Rough figures, taken from calculations and perturbed at random

With approximate HSE06, we obtain for the first-neighbour pair formed by the Si-on-Ga substitution and one C atom in place of a host Ga atom in wurtzite GaN (P63mc) a pair binding energy at total charge +1 of 0.78 eV. With approximate HSE06, we obtain for Se at a site normally held by Si paired with Se occupying one Si site at nearest-neighbour distance in silicon a complex binding energy with E_F at the valence band's top of 0.53 eV. With approximate HSE06, we obtain for the As_Si-O_i pair in alpha-quartz SiO2 (P3221) a neutral binding energy of 2.45 eV. Calculations on Sc occupying one Hf site as a nearest neighbour of the La_Hf substitutional defect in HfZrO4 (Pc) (an ordered alloy) with approximate HSE06 (remark: the host may rearrange around La_Hf–Sc_Hf(+2); the host may rearrange around La_Hf(+1); the host may rearrange around Sc_Hf(+1)) yield a fixed-charge binding energy for La_Hf(+1) + Sc_Hf(+1) → La_Hf–Sc_Hf(+2) of 0.75 eV. Calculations on a Si atom occupying an Al site beside C in place of one O atom in α-Al2O3 (R-3c) with approximate HSE06 yield a binding energy (attraction positive) for C_O(0) + Si_Al(+1) → C_O–Si_Al(+1) of 0.9 eV. Calculations on Zn at an Al site beside Li substituting for Al in wurtzite AlN with approximate HSE06 yield a binding energy (positive if they attract) (Li_Al(+1) + Zn_Al(0) → Li_Al–Zn_Al(+1)) of 0.78 eV. With approximate HSE06, we obtain for a complex of Ga substituting for As and C substituting for As at nearest-neighbour separation in zinc-blende GaAs a binding energy (positive if they attract) (C_As(-1) + Ga_As(-2) → C_As–Ga_As(-3)) of -0.36 eV. Calculations on substitutional C on the O sublattice in polar orthorhombic HfO2 with approximate HSE06 yield a location of ε(+3/+2) above the valence band edge of 2.97 eV. With approximate HSE06, we obtain for a nearest-neighbor pair of substitutional nitrogen on the oxygen sublattice and lanthanum substituting for zirconium in monoclinic ZrO2 (remark: the host may rearrange around La_Zr–N_O(+4)) a distance of the +4/+3 level below the conduction band of 3.49 eV. With approximate HSE06, we obtain for the nearest-neighbour configuration of the N_C substitutional defect and one P atom in place of a host Si atom in 3C-SiC a pair binding energy at total charge 0 of -0.42 eV. With approximate HSE06, we obtain for the Ag_Zn substitutional defect as a nearest neighbour of the N-on-O substitution in zincite (ZnO) a complex binding energy for total charge 0 of 0.81 eV. With approximate HSE06, we obtain for the C_N-V_B complex in h-BN (remark: C_N–v_B(-3) may not be converged; C_N–v_B can rearrange into a lower defect) a transition level above valence band (-2/-3) of 5.01 eV. With approximate HSE06, we obtain for Ge on the La site next to the O vacancy in hexagonal La2O3 a binding energy of the +1 complex of 1.24 eV. With approximate r2SCAN, we obtain for C in interstitial configuration in the +4 charge state in LaAlO3 (rhombohedral) an activation energy for migration (within the (0 0 1) plane) of 2.06 eV. With approximate HSE06, we obtain for Al on Si's site next to Ge on Si's site in β-Si3N4 a binding energy of the complex formed via Al_Si(0) + Ge_Si(0) → Al_Si–Ge_Si(0) of 0.01 eV.